Surrogate-model predictions

| crystal | functional | remark | result |
|---|---|---|---|
| Ta (110)/NiSi (111) interface | estimated r²SCAN+rVV10 | this method has passed no lab check, and failed one on pairs that react | separation work 4.45 J/m2 |
| Pmmn Cu3Sn(001) on P42/mmc PtS(101) | estimated r²SCAN+rVV10 | this method failed a lab check: work of separation | ideal work of separation (W_sep) 1.54 J/m2 |
| tetragonal RbAlF4 (001) covered by fcc Pd (111) | estimated r²SCAN+rVV10 | this method failed a lab check: work of separation | ideal work of separation (W_sep) 0.18 J/m2 |
| Sc(0001) on B2O3(01−11) (trigonal boria structure) | estimated r²SCAN+rVV10 | this method failed a lab check: a work of adhesion's change between two substrates | separation work 1.37 J/m2 |
| P4/mmm TiAl(101) on P63/mmc Ti2GaN(0001) | estimated r²SCAN+rVV10 | - | ideal work of separation (W_sep) 4.2 J/m2 |
| cubic MgS (100) covered by cubic TbHg (111) | estimated r²SCAN+rVV10 | this method failed a lab check: work of separation | ideal work of separation (W_sep) 1.01 J/m2 |
| Imm2 Cu2SnTe3(010) on I4/mmm In(101) | estimated r²SCAN+rVV10 | - | ideal work of separation (W_sep) 0.59 J/m2 |
| zinc-blende AlSb (110) covered by marcasite-type NiSb2 (101) | estimated r²SCAN+rVV10 | this method failed a lab check: work of separation | ideal work of separation (W_sep) 1.07 J/m2 |
| rock-salt TbAs (100) covered by fcc Cu (110) | estimated r²SCAN+rVV10 | - | ideal work of separation (W_sep) 1.89 J/m2 |
| P63/mmc MoS2(0001) on C2/c YNbO4(010) | estimated r²SCAN+rVV10 | - | ideal work of separation (W_sep) 0.28 J/m2 |
| hexagonal Ti (0001) covered by tetragonal FeNi (101) | estimated r²SCAN+rVV10 | - | ideal work of separation (W_sep) 4.79 J/m2 |
| Pnma MoO3(100) on Cmcm InPO4(011) | estimated r²SCAN+rVV10 | - | ideal work of separation (W_sep) 0.25 J/m2 |
| bcc Cr (111) covered by trigonal ZrTe2 (0001) | estimated r²SCAN+rVV10 | - | ideal work of separation (W_sep) 1.97 J/m2 |
| Ti (0001)/CoSi2 (111) interface | estimated r²SCAN+rVV10 | this method has passed no lab check, and failed one on pairs that react | separation work 4.59 J/m2 |
| cubic SrZrO3 (100) covered by CsCl-type PrCd (100) | estimated r²SCAN+rVV10 | this method failed a lab check: work of separation | ideal work of separation (W_sep) 1.64 J/m2 |
| hexagonal BeO (11-20) covered by tetragonal CuAu (001) | estimated r²SCAN+rVV10 | this method failed a lab check: work of separation | ideal work of separation (W_sep) 1.02 J/m2 |
| tetragonal Hf3Ge2 (110) covered by orthorhombic YGe3 (010) | estimated r²SCAN+rVV10 | - | ideal work of separation (W_sep) 2.99 J/m2 |
| trigonal CaZn2As2 (0001) covered by cubic NaBr (100) | estimated r²SCAN+rVV10 | - | ideal work of separation (W_sep) 0.31 J/m2 |
| I4/mmm WSi2(101) on Cmcm CaAg(010) | estimated r²SCAN+rVV10 | - | ideal work of separation (W_sep) 2 J/m2 |
| tetragonal SnO2 (110) covered by cubic FeNi3 (110) | estimated r²SCAN+rVV10 | this method failed a lab check: work of separation | ideal work of separation (W_sep) 1.94 J/m2 |
| Pm-3m LuPd(110) on P43212 ZnP2(001) | estimated r²SCAN+rVV10 | this method failed a lab check: work of separation | ideal work of separation (W_sep) 1.78 J/m2 |
| Zr (0001)/Pd2Si (11−21) interface | estimated r²SCAN+rVV10 | this method has passed no lab check, and failed one on pairs that react | separation work 3.86 J/m2 |
| fluorite-type NiSi2 (110) covered by MAX-phase Ti2GaN (0001) | estimated r²SCAN+rVV10 | - | ideal work of separation (W_sep) 4.28 J/m2 |
| cubic ErSb (100) covered by TiSi2 (010) [Cmcm] | estimated r²SCAN+rVV10 | - | ideal work of separation (W_sep) 1.84 J/m2 |